1. film of Yb on AlN(000-1): ML-DFT (r2SCAN) interfacial energy 1.32 J/m²
2. film of PdPb2 on InP(100): ML-DFT (r2SCAN) interfacial energy 0.63 J/m²
3. film of RuZn3 on Ge(100): ML-DFT (r2SCAN) interfacial energy 0.88 J/m²
4. film of Nb2Se on 6H-SiC(0001): ML-DFT (r2SCAN) interfacial energy 1.62 J/m²
5. film of OsO2 on Ge(100): ML-DFT (r2SCAN) interfacial energy -1.06 J/m²
6. film of ScPd2Ga on CdZnTe2(110): ML-DFT (r2SCAN) interfacial energy 0.28 J/m²
7. V on H-terminated diamond(111): ML-DFT (r2SCAN) interfacial energy 1.63 J/m²
8. film of Co2Si on AlGaN2(10-10): ML-DFT (r2SCAN) interfacial energy 2.37 J/m²
9. film of Ni2Si on 3C-SiC(100): ML-DFT (r2SCAN) interfacial energy 1.85 J/m²
10. film of ErBi on H-terminated diamond(100): ML-DFT (r2SCAN) interfacial energy 1.12 J/m²
11. film of PtGe on CdTe(001): ML-DFT (r2SCAN) interfacial energy 0.78 J/m²
12. film of FeCo2Ga on AlAs(110): ML-DFT (r2SCAN) interfacial energy 2.11 J/m²
13. film of Ir2P on BeTe(110): ML-DFT (r2SCAN) interfacial energy 1.00 J/m²
14. film of NiP on InAlP2(001): ML-DFT (r2SCAN) interfacial energy 1.12 J/m²
15. film of ScPd on Si(100), with Al segregation: ML-DFT (r2SCAN) interfacial energy 0.33 J/m²
16. film of YAu on CdS(000-1): ML-DFT (r2SCAN) interfacial energy -1.70 J/m²